Machine-learning estimates for real and hypothetical materials (not simulated directly).

BaFe2O4 (space group Pmmn); ML-r2SCAN+U; direction-averaged coefficient of linear thermal expansion (CLTE) at 300 K: 9.8 ×10⁻⁶ K⁻¹
BeGeN2 (space group No. 92), evaluated at temperature T = 300 K; ML-DFT (r2SCAN); lattice contribution to thermal conductivity in the isotopically pure limit: 60 W m-1 K-1
Re2TaSi (110) surface (space group No. 225); ML-DFT (r2SCAN); WF: 4.66 eV
Pm-3m MgAg(110) on P21/c ZrO2(110); ML-r2SCAN+rVV10 (remark: this method failed a lab check); work per unit area to separate the interface into two free surfaces: 1.22 J/m^2
NpCd2O4 (010) surface (space group No. 2); ML-r2SCAN+U+rVV10; ionization energy: 5.35 eV
ScSi(010)/ZnAl2O4(100) interface, fit 3; ML-r2SCAN+rVV10 with HSE06 band edges (remark: this method failed a lab check); n-type Schottky barrier height: 2.04 eV
CoNaK2F6 (space group No. 139); ML-r2SCAN+U and HSE06; static dielectric constant κ: 7.0
non-crystalline Zn39.8In5.3La2.9O52; ML-r2SCAN+rVV10 (remark: a learned potential made the glass); mass density: 5.82 g/cm³
Cd2Li3SrP3O12 (space group No. 4); ML-DFT (r2SCAN); formation energy from the elements: -2.47 eV/atom
CuAlNF7 (space group No. 18); ML-DFT (r2SCAN); shear modulus: 23.1 GPa
film of Al(111) on rutile-type IrO2(100); ML-r2SCAN+rVV10 (remark: this method failed a lab check); reversible work per unit area to separate the interface into two free surfaces: 4.39 J/m^2
non-crystalline Al15Si12.4B10.1O62.5; ML-r2SCAN with HSE06's shift (remark: a learned potential made the glass; this method failed a lab check); predicted Tauc gap: 6.74 eV
BiScS3 (space group No. 11); ML-r2SCAN and r2SCAN+rVV10; static dielectric constant κ: 25.4
Be in Al at 650 K; ML-DFT (r2SCAN); Gibbs energy of GB segregation: -0.37 eV
CaBa3Sb2O9 (space group No. 2); ML-DFT (r2SCAN) (remark: without LO-TO splitting); highest phonon wavenumber at q = 0 (without LO–TO splitting): 759 cm⁻¹
Pb3Co on amorphous Al2O3 with 7 O/nm² between them; ML-DFT (r2SCAN) (remark: a learned potential made the glass); unrelaxed W_sep: 1.92 J/m^2
Al3La4Si (010) surface (space group No. 55); ML-DFT (r2SCAN); Ead of F using r²SCAN: -2.91 eV
Bi2Tl3Fr3Br24 (space group No. 216); ML-r2SCAN+rVV10; formation energy from the elements: -0.81 eV/atom
non-crystalline Mg18.4Y14.7Si8.8O58.1; ML-hybrid DFT (HSE06) (remark: a learned potential made the glass); predicted bandgap energy with band tails included: 5.14 eV
(Ti,B)Ox-inserted amorphous SiO2/HfO2 (inserted cations: 75% Ti, 25% B); ML-DFT (r2SCAN) (remark: a learned potential made the glass; this method failed a lab check; the HfO2 is largely crystalline); ΔVth: -0.097 V
NdLi3Te3 (space group No. 148), point defect Nd_Te; ML-r2SCAN with HSE06 band edges (remark: further charges may be stable; 4f levels left out); (0/-1) CTL above the VBM: 2.15 eV
Y2Ba3O5S (space group No. 123), vacancy-mediated O self-diffusion, ion charge: -2, path: the easiest; ML-HSE06 on a learned potential's paths; Em: 0.46 eV
film of Sb(0001) on CrB-type YSi(010); ML-r2SCAN+rVV10 (remark: this method failed a lab check); reversible work per unit area to separate the interface into two free surfaces: 1.24 J/m^2
β-(InxGa1−x)2O3 (x = 0.125)/β-Al0.75In0.5Ga0.75O3 heterojunction, strained to β-Al0.5In0.25Ga1.25O3 (001); an ML model of a dielectric-dependent hybrid + SOC (remark: this method failed a lab check); CBO (second layer − the first layer): 0.22 eV